In contrast, La3F has an ML-estimated Debye characteristic temperature of 163 kelvin.
We take the ML-estimated Debye θ of AlN2 to be 1043 K.
HoGa5Ir is characterized by a room-temperature ML-estimated Debye temperature of 334 K.
Bear in mind that SiW5O2 (I4/mcm) has an ML-estimated characteristic Debye temperature of 279 kelvin.